CoMg3Sc4 (110) surface (No. 123) by an ML model of the study of adsorption in HSE06+D4 (starting from r2SCAN's structures) → adsorption energy of CO by HSE06+D4 -3.08 eV